All results below come from a machine-learned surrogate that estimates what the named method would give; none is a calculation or measurement. Some random noise has been added.

We consider a cluster of four Al substituted next to a vacancy in silicon-I after capturing one H atom in an interstitial position, for which the ML-DFT-HSE06 interstitial trapping energy (energy before capture minus energy after, neutral charge states throughout) is about 1.95 eV.
ML-DFT-HSE06 predicts the binding energy (positive if they attract) (between neutral defects) for Zr on C's site next to interstitial Ag in C (Fd-3m) to be 2.1 eV.
The segregation energy (dopant energy at the best interface site minus that inside the semiconductor) for the Al interstitial in the interfacial region of lanthanum monosulfide/germanium(100) (remark: an idealized interface), according to ML-DFT-r2SCAN, is -1.80 eV.
ML-DFT-r2SCAN puts the relaxed work of separation for the interface between iridium(111) and titanium nitride (110) containing 6.3e14 Cr atoms per square centimetre (remark: not checked against measurements) at about 4.7 J m-2.
The ML-DFT-r2SCAN number for the segregation energy per dopant atom of a single B atom replacing Si at the interface of SiGe(110) with an overlayer of tungsten disilicide (MoSi2 type) (remark: an idealized interface) is about -0.7 eV.
Next is a film of copper(111) on tungsten disilicide (001) with Mn at 0.40 monolayer coverage at the interface (remark: this method has passed no lab check, and failed one on pairs that react), where ML-r²SCAN+rVV10 puts the relaxed separation energy per unit area at 3.2 J m-2.
Density functional theory with ML-DFT-r2SCAN puts the best-site segregation energy (interface minus semiconductor interior) for In substituting for Si at the interface between V3Ge and silicon(100) (remark: an idealized interface) at -1.6 eV.
When S$_\text{As}$–B$_\text{i}$ in zinc-blende gallium arsenide (No. 216) is treated with ML-DFT-HSE06, the binding energy (positive if they attract) (between neutral defects) is 1.3 eV.
Here the binding energy (positive if they attract) (between neutral defects) for Zn on Ga's site next to interstitial Ti in zinc-blende GaAs (F-43m) is given by ML-DFT-HSE06 as 2.07 eV.
